Surrogate-model predictions

Calculations on PdCoO2 (0001) on Sr3V2O8 (0001) with surrogate r²SCAN+rVV10 (remark: this method failed a lab check: work of separation) yield an interfacial work of separation of 1.36 J/m^2.
Calculations on Ce (001) on a Zr-terminated SrZrO3 (010) (orthorhombic perovskite structure) substrate with surrogate r²SCAN+rVV10 (remark: this method failed a lab check: a work of adhesion's change between two substrates) yield an interfacial work of separation of 1.76 J/m^2.